Estimates, from a fitted model

Columns: ML-estimated band gap E_g [electron volts]; ML-estimated bulk modulus [GPa]; ML-estimated Debye temperature [K]
AgCrIr2O6 = 0.59 205 350
GaPrSe3 = 1.70 58 230
Zn5Te11Cd6S18Pd3 = 1.44 36.3 210
K2Mn2Se2O11 = 1.90 54 370
Ge0.8Si0.2Te2 [P4_12_12] = 0.48 22.2 160
PdBr = 1.26 32.1 160
Eu2Cl3 = 2.46 32.8 200
GaAs0.99Bi0.01 = 1.29 74 340
Sr4SbRhO8 = 2.07 124 430
GaTe6Cl3 = 1.41 20.1 150
Cs2ZnCl3F = 6.07 17.3 160
RbBrO2F2 = 4.86 15.0 180
La0.91Y0.09H3 = 2.01 68 400
KAl0.35Te1.65O6 = 2.19 96 390
ErAgS2 [P-42_1m] = 2.36 67 240
Tl2Ge(AsS3)2 = 1.98 22.5 180